These calculated values have been blurred a little, so none is exact.

For a system consisting of Br_i migration in AlN (aluminum nitride) (singly positive) (remark: In r2SCAN another form that isn't compact lies up to 0.2 eV below the one that the barrier counts from), the approximate r²SCAN three-dimensional migration energy is about 1.8 eV.
The approximate HSE functional places the migration energy along [0 0 1] for Zn_i migration in β-silicon nitride (net charge 0) at about 0.07 eV.
Density functional theory with approximate r²SCAN puts the migration energy along [0 0 1] for Au_i migration in β-silicon nitride (singly positive) at about 0.1 eV.
Result for Br_i migration in fluorite-type calcium fluoride (singly positive), approximate HSE level, three-dimensional migration energy: about 1.38 eV.
The entry for Au_i migration in rhombohedral lithium tantalate (singly positive) (remark: The r2SCAN search in 80 sites also met a path whose top is at only about 1.3 eV) records the approximate r²SCAN ΔEm for migration in the (0 0 1) plane as about 1.89 eV.
Q: What is the approximate HSE three-dimensional migration energy for Ti_i migration in zinc-blende ZnS (doubly positive, unpaired electrons: 2)? A: 1.6 eV.
Modelling Ru migration by the interstitial mechanism in C (Fd-3m, diamond-cubic, charge 0, unpaired electrons: 2) (remark: If the spin changes on the way, to 0 unpaired electrons, the barrier in r2SCAN could be as low as 4.01 eV; If the spin changes on the way, to 0 unpaired electrons, the barrier in HSE06 could be as low as 3.85 eV) with approximate HSE, one finds that the three-dimensional migration energy is 4.58 eV.
The approximate HSE prediction for the three-dimensional migration energy of Ca_i migration in tetragonal strontium titanate (doubly positive) is 1.85 eV.
We report the approximate r²SCAN three-dimensional migration energy for Hf migration by the interstitial mechanism in CdTe (F-43m, zinc-blende, charge +4) as about 1.92 eV.
Question: For Ag migration by the interstitial mechanism in Cu2O (Pn-3m, cuprite, charge 0, unpaired electrons: 1) (remark: The search reached its limit of time before it had tried every likely hop, so a lower path is likelier than usual; The lowest form's or the saddle's largest moves, in the smaller cell and then in HSE06, add up to over 0.8 Å, so HSE06's value is less sure), what is the three-dimensional migration energy in approximate r²SCAN? Answer: 0.9 eV.
